53.9La2O3-20Al2O3-26.1SiO2 glass (mol%) | ML-HSE06 (remark: a learned potential made the glass) | predicted band gap Eg including band-tail states: 5.25 eV
Al32As10S58 glass | ML-r2SCAN+D3 (remark: a learned potential made the glass) | predicted band gap Eg excluding band-tail states: 2.51 eV
amorphous Si49Ta45Y6 oxynitride with 21% N | ML-HSE06 (remark: a learned potential made the glass) | predicted band gap Eg including band-tail states: 3.67 eV
51Al2O3-49La2O3 glass (mol%) | ML-HSE06 (remark: a learned potential made the glass) | predicted band gap Eg including band-tail states: 5.14 eV
80Ta2O5-20Al2O3 glass (mol%) | ML-r²SCAN (remark: a learned potential made the glass) | predicted band gap Eg including band-tail states: 3.62 eV
Si0.5Al0.27La0.23O0.987N0.509 glass | ML-HSE06 (remark: a learned potential made the glass) | predicted band gap Eg including band-tail states: 4.24 eV
As25Si7Se68 glass | ML-HSE06 (remark: a learned potential made the glass) | predicted band gap Eg excluding band-tail states: 2.34 eV
Ge48Te52 glass | ML-HSE06 (remark: a learned potential made the glass) | predicted band gap Eg excluding band-tail states: 1.22 eV